Estimates, from a fitted model

# ML-estimated direct gap [eV]; ML-estimated formation enthalpy [eV/atom]
CrFe2O6: 1.76, -1.64
BaSnS3: 1.97, -1.36
Ca3Ga6O14Si: 5.74, -2.71
C4H19Cs19Hg6.3Co0.7N4Se19: 2.09, -0.60
Hf0.97Br0.03N1.2: 2.08, -1.86
InO2Rb: 4.08, -1.82
Gd6MoO16Sr3Zn: 3.74, -3.28
Fe2S3: 0.99, -0.54